Surrogate-model predictions

{"compound": "polar orthorhombic HfO2", "system": "B on Hf's site next to Ta on Hf's site", "method": "surrogate HSE06", "binding energy, neutral complex from neutral partners [eV]": 4.06}
{"compound": "3C-SiC", "system": "diffusing Ni interstitials, q = +2", "method": "ML-r2SCAN", "energy barrier for diffusion (excluding formation) [eV]": 2.83}